crystal; symmetry; system; theory; remark; result
tetragonal CdGeAs2; I-42d; Cd-site W; ML-r2SCAN+rVV10 with HSE06 band edges; further charges may be stable; transition level below conduction band (0/-1) 0.01 eV
Y2IrAuAg4; Amm2; -; ML-DFT-r2SCAN; -; lowest plasmon 10.8 eV
hexagonal TbBTl; P-62m; -; ML-DFT-r2SCAN; -; mean sound speed 2.38 km/s
tetragonal Pr2Sc2GaFe19; P4/mbm; -; ML-DFT-r2SCAN; -; absorption of a small sphere in water (400 to 700 nm) 15.0 μm²/μm³